Surrogate-model predictions

estimated HSE06 predicts that a vacancy of Ga next to a vacancy of Ga in wurtzite GaN (P63mc) has a binding energy (positive if they attract) (between neutral defects) of 1.22 eV.
ML-predicted r2SCAN predicts that I on Se moving with a neighbouring V_Se in charge state +1 in zinc-blende ZnSe has a long-range migration barrier of 2.25 eV.
surrogate HSE06 predicts that Zr interstitial carrying total charge +4 in SiGe (ordered zinc-blende) has a diffusion barrier of 1.92 eV.
ML-estimated HSE06 predicts that substitutional W on the Zr site in the first coordination shell of substitutional Fe on the Zr site in monoclinic ZrO2 (P21/c) (remark: shallow levels aren't counted) has a transition level above valence band (+1/0) of 2.88 eV.
ML-estimated r2SCAN predicts that Si-site Cu with an adjacent Si vacancy, q = +1 in SiC (F-43m) (3C) has a migration barrier of 4.31 eV.
ML-predicted HSE06 predicts that the P-on-O substitution as a nearest neighbour of Mg occupying one Hf site in HfSiO4 (I41/amd) has a binding energy of the pair in charge state -2 of 0.39 eV.
ML-estimated r2SCAN gives In substituting Au and migrating via a Au vacancy in Au (Fm-3m) (fcc) a rate-limiting migration barrier of 0.86 eV.
ML-HSE06 gives substitutional Zr on the Hf site immediately neighbouring W on the Hf sublattice in polar orthorhombic HfO2 (remark: shallow levels aren't counted) a thermodynamic charge transition level (-1/-3) from the valence band of 5.11 eV.
surrogate r2SCAN predicts that Ge atom at an interstitial site with charge +4 in CaF2 (Fm-3m) (fluorite-type) has a migration barrier of 2.39 eV.
ML-estimated r2SCAN gives the interstitial Al atom, q = +1 in anatase TiO2 a diffusion barrier of 1.26 eV.
surrogate HSE06 predicts that a complex of boron at an aluminum site and lithium in place of one aluminum atom in theta-Al2O3 (C2/m) has a complex binding energy for total charge +2 of 0.35 eV.
estimated HSE06 gives Ti at a site normally held by Zn as a nearest neighbour of the Na interstitial in wurtzite ZnO (remark: shallow levels aren't counted) a ε(+2/+1) referenced to the valence band edge of 2.32 eV.